Learned estimates of DFT results:

Task: estimate the ML-DFT (r2SCAN) result for Y4FeCo3Pt16 (space group I4).
Answer: average sound speed v$_{avg}$ 2.44 km s⁻¹

Task: estimate the ML-r2SCAN+rVV10 result for monoclinic S5 Sr6 Te1 (space group C2/m, no. 12) (at 300 K).
Answer: phonon frequency at which cumulative κ$_{lat}$ reaches 50% of the total 47.1 1/cm

Q: What does ML-DFT (r2SCAN) give for Ca2La3Si2Mo4N6 (space group P31m)?
A: The elastic constant C$_{44}$ is 69.1 GPa.

Task: estimate the ML-DFT (r2SCAN) result for monoclinic Hf3 Pd1 Sb1 (space group C2/m, no. 12).
Answer: highest plasma frequency ω$_{p}$ in any direction 3.59 eV

Task: estimate the ML-r2SCAN with HSE06 band edges result for Zr$_{3}$In/c-BN(001) (remark: this method failed a lab check).
Answer: φ$_{Bp}$ 2.61 eV

Task: estimate the ML-DFT (r2SCAN) result for tetragonal Al1 Au2 B1 O4 (space group I-4, no. 82).
Answer: magnetic moment 0.000 μ_B/atom

Task: estimate the ML-DFT (r2SCAN) result for Fe3Rh2Bi4 (space group C2/m).
Answer: density of states at the Fermi energy 0.517 per eV per atom

Q: What does ML-r2SCAN shifted to the HSE06 gap give for monoclinic Bi2 K2 O6 Pb1 (space group C2/m, no. 12)?
A: The estimated E$_{onset}$ − E$_{g}$ is 0.440 eV.